## SrO(100)/SrF2(111) heterojunction
ML-r2SCAN+rVV10 with HSE06 band edges results
valence band step from the substrate to the film: 4.16 eV

## rhombohedral BaTiO3(11-20)/MoSe2(0001) heterojunction
ML-r2SCAN+rVV10 with HSE06 band edges results
valence band step from the substrate to the film: -1.84 eV

## Cu2HgSiS4(010)/HfSiO4(100) heterojunction, lattice match 3
ML-r2SCAN+rVV10 with HSE06 band edges results
valence band step from the substrate to the film: 3.37 eV

## MgBe2N2(10-11)/cubic CdS(110) heterojunction
ML-r2SCAN+rVV10 with HSE06 band edges results
valence band step from the substrate to the film: 0.80 eV